Q: What does ML-r2SCAN+rVV10 with HSE06 band edges give for a tetragonal AlInAs$_{2}$(100) [zincblende (110)]/tetragonal AgInS$_{2}$(110) junction?
A: The valence offset (film less substrate) is 0.83 eV.

Q: What does ML-r2SCAN+rVV10 with HSE06 band edges give for an orthorhombic Zn$_{2}$SnO$_{4}$(100) [spinel (110)]/monoclinic YNbO$_{4}$(22-1) junction?
A: The valence offset (film less substrate) is 0.79 eV.

Q: What does ML-r2SCAN+rVV10 with HSE06 band edges give for a hexagonal BeO(10-10)/cubic Si(110) junction, lattice match 2?
A: The valence offset (film less substrate) is -4.34 eV.

Task: estimate the ML-r2SCAN+rVV10 with HSE06 band edges result for a sodalite-type Ca$_{4}$Al$_{6}$O$_{13}$(100)/cubic AlP(110) junction, lattice match 2.
Answer: valence offset (film less substrate) -1.84 eV

Q: What does ML-r2SCAN+rVV10 with HSE06 band edges give for a tetragonal PbTiO$_{3}$(100)/tetragonal Ba$_{2}$ZnN$_{2}$(001) junction?
A: The valence offset (film less substrate) is -1.07 eV.

Q: What does ML-r2SCAN+rVV10 with HSE06 band edges give for R3m BaTiO3(11-20) on Pbam PbZrO3(011)?
A: The valence offset (film less substrate) is -1.17 eV.

Q: What does ML-r2SCAN+rVV10 with HSE06 band edges give for a hexagonal WS$_{2}$(0001)/trigonal ZrSe$_{2}$(0001) junction?
A: The valence offset (film less substrate) is 0.31 eV.

Task: estimate the ML-r2SCAN+rVV10 with HSE06 band edges result for a SiC(110) [F-43m]/cubic Rb$_{2}$Se(110) junction.
Answer: valence offset (film less substrate) 0.35 eV